Machine-learning estimates, not calculations

Cu3Au(111) on Ta2Si(101) (CuAl2 structure) by estimated r²SCAN+rVV10 (remark: this method has passed no lab check, and failed one on pairs that react) -> work of separation 3.54 J/m²